{"formula": "ZrSi on top of SiGe(001)", "xc": "ML-r²SCAN", "specific interfacial energy [J/m2]": 1.44}
{"formula": "V3Pt on AlGaAs2(110)", "xc": "ML-r²SCAN", "specific interfacial energy [J/m2]": 1.07}
{"formula": "Ca2N on top of Si(110)", "xc": "ML-r²SCAN", "specific interfacial energy [J/m2]": 0.10}
{"formula": "Ni2Ge on top of O-terminated diamond(110)", "xc": "ML-r²SCAN", "specific interfacial energy [J/m2]": 1.28}
{"formula": "MgEr on ZnO(0001)", "xc": "ML-r²SCAN", "specific interfacial energy [J/m2]": -7.10}
{"formula": "MgIr2 on top of AlGaN2(0001)", "xc": "ML-r²SCAN", "specific interfacial energy [J/m2]": 1.34}
{"formula": "Zr5Ge3 on top of AlGaSb2(110)", "xc": "ML-r²SCAN", "specific interfacial energy [J/m2]": 0.66}
{"formula": "TaRh3 on top of AlN(0001)", "xc": "ML-r²SCAN", "specific interfacial energy [J/m2]": 2.38}